Machine-learning estimates, not calculations

Within surrogate HSE06, the As_Ge-Co_Ge pair in diamond-cubic Ge is found to have a fixed-charge binding energy for As_Ge(+1) + Co_Ge(-1) → As_Ge–Co_Ge(0) of 0.63 eV.
The first-neighbour pair formed by the Nb-on-Si substitution and Zn substituting for Si in alpha-quartz SiO2 was studied in ML-HSE06, where its binding energy (positive if they attract) (Nb_Si(+1) + Zn_Si(0) → Nb_Si–Zn_Si(+1)) equals 0.94 eV.